Estimated by a model fitted to DFT

crystal & space group & case & theory & result \\
\hline
InGaZnO4 & P2/m & Ag on Ga's site next to Sr on Ga's site, an ordered alloy & ML-predicted HSE & pairing energy (Ag$_{\mathrm{Ga}}$′ + Sr$_{\mathrm{Ga}}$′ -> (Ag$_{\mathrm{Ga}}$-Sr$_{\mathrm{Ga}}$)′′, energy released on pairing) -0.08 eV \\
periclase (magnesia) & - & Zn dopant on a Mg site paired with a F dopant on an O site & ML-predicted HSE & pairing energy (F$_{\mathrm{O}}^{•}$ + Zn$_{\mathrm{Mg}}$′ -> (F$_{\mathrm{O}}$-Zn$_{\mathrm{Mg}}$)$^{×}$, energy released on pairing) 0.99 eV \\
ordered Hf$_{0.5}$Zr$_{0.5}$O$_{2}$ & Pc & Se dopant on an O site paired with an Al dopant on a Hf site, chemically ordered alloy & ML-HSE & pairing energy (Al$_{\mathrm{Hf}}$′ + Se$_{\mathrm{O}}^{×}$ -> (Al$_{\mathrm{Hf}}$-Se$_{\mathrm{O}}$)′, energy released on pairing) 1.09 eV \\
monoclinic HfO2 & P21/c & As on O's site next to Mg on Hf's site & surrogate HSE & pairing energy (As$_{\mathrm{O}}$′ + Mg$_{\mathrm{Hf}}$′′ -> (As$_{\mathrm{O}}$-Mg$_{\mathrm{Hf}}$)′′′, energy released on pairing) -0.19 eV \\
cubic gallium(III) phosphide & - & Mn interstitial paired with a Fe dopant on a Ga site & surrogate HSE & pairing energy (Fe$_{\mathrm{Ga}}^{×}$ + Mn$_{\mathrm{i}}^{••}$ -> (Fe$_{\mathrm{Ga}}$-Mn$_{\mathrm{i}}$)$^{••}$, energy released on pairing) 0.59 eV \\
argutite (germania) & - & Ge vacancy paired with a C dopant on an O site & surrogate HSE & pairing energy (neutral defects, energy released on pairing) 6.3 eV \\
β-silicon nitride & P6$_{3}$/m & Zn dopant on a Si site paired with a Li dopant on a Si site & surrogate HSE & pairing energy (Li$_{\mathrm{Si}}^{×}$ + Zn$_{\mathrm{Si}}^{×}$ -> (Li$_{\mathrm{Si}}$-Zn$_{\mathrm{Si}}$)$^{×}$, energy released on pairing) 1.29 eV \\
zinc-blende gallium(III) arsenide & - & Ni interstitial paired with a Li dopant on a Ga site & ML-estimated HSE & pairing energy (Li$_{\mathrm{Ga}}$′′ + Ni$_{\mathrm{i}}^{×}$ -> (Li$_{\mathrm{Ga}}$-Ni$_{\mathrm{i}}$)′′, energy released on pairing) 0.44 eV \\
CuAu-type In$_{0.5}$Ga$_{0.5}$As & - & Sn dopant on an In site paired with a Mg dopant on a Ga site, chemically ordered alloy & ML-predicted HSE & pairing energy (neutral defects, energy released on pairing) 0.9 eV \\
α-aluminum oxide & - & Cu interstitial paired with a Be dopant on an Al site & surrogate HSE & pairing energy (neutral defects, energy released on pairing) 7.64 eV \\
4H-silicon carbide & - & Al dopant on a C site paired with an Al dopant on a C site & ML-estimated HSE & pairing energy (Fermi energy at the valence band edge, energy released on pairing) 0.49 eV \\
germanium-I & - & Li interstitial paired with a substitutional Te dopant & ML-estimated HSE & pairing energy (Fermi energy at the valence band edge, energy released on pairing) -0.56 eV \\
2H-molybdenum disulphide & P6$_{3}$/mmc & F interstitial paired with a Mg dopant on a Mo site & surrogate HSE & pairing energy (Mg$_{\mathrm{Mo}}$′ + F$_{\mathrm{i}}$′ -> (Mg$_{\mathrm{Mo}}$-F$_{\mathrm{i}}$)′′, energy released on pairing) 0.31 eV \\
β-Ga2O3 & C2/m & Mo on Ga's site next to Na on Ga's site & estimated HSE & pairing energy (neutral defects, energy released on pairing) 4.47 eV \\
diamond cubic silicon & - & Ni interstitial paired with a H interstitial & estimated HSE & pairing energy (Fermi energy at the conduction band edge, energy released on pairing) 0.6 eV \\
wurtzite ZnO & P63mc & C on O's site next to interstitial N & ML-predicted HSE & pairing energy (neutral defects, energy released on pairing) 1.49 eV \\
alpha-quartz silicon dioxide & - & Na dopant on a Si site paired with a Ga dopant on a Si site & ML-HSE & pairing energy (neutral defects, energy released on pairing) 2.12 eV \\
cubic yttria & Ia$\bar{3}$ & Ti dopant on an Y site paired with an In dopant on an Y site & ML-HSE & pairing energy (In$_{\mathrm{Y}}$′′ + Ti$_{\mathrm{Y}}$′ -> (In$_{\mathrm{Y}}$-Ti$_{\mathrm{Y}}$)′′′, energy released on pairing) -0.23 eV \\
rutile SnO2 & P42/mnm & Mg on Sn's site next to Mg on Sn's site & estimated HSE & pairing energy (neutral defects, energy released on pairing) 1.73 eV \\
ceria (cerium dioxide) & - & Sc dopant on a Ce site paired with a Li dopant on a Ce site & estimated HSE & pairing energy (Fermi energy at mid-gap, energy released on pairing) -0.01 eV \\
alpha-beryllia & - & vanadium interstitial paired with a C dopant on an O site & ML-estimated HSE & pairing energy (C$_{\mathrm{O}}$′′ + vanadium$_{\mathrm{i}}$′ -> (C$_{\mathrm{O}}$-vanadium$_{\mathrm{i}}$)′′′, energy released on pairing) 0.21 eV \\
cubic indium(III) phosphide & F$\bar{4}$3m & Cu interstitial paired with a Sn dopant on an In site & ML-predicted HSE & pairing energy (Sn$_{\mathrm{In}}^{•}$ + Cu$_{\mathrm{i}}^{•}$ + 2 e⁻ -> (Sn$_{\mathrm{In}}$-Cu$_{\mathrm{i}}$)$^{×}$, energy released on pairing) -0.29 eV \\
wurtzite AlN & P63mc & Cl on N's site next to a vacancy of Al & ML-predicted HSE & pairing energy (Cl$_{\mathrm{N}}^{••}$ + V$_{\mathrm{Al}}$′′ -> (Cl$_{\mathrm{N}}$-V$_{\mathrm{Al}}$)$^{×}$, energy released on pairing) 4.38 eV \\
hexagonal lanthana & - & vanadium interstitial paired with a Na dopant on a La site & estimated HSE & pairing energy (Fermi energy at mid-gap, energy released on pairing) 1.67 eV \\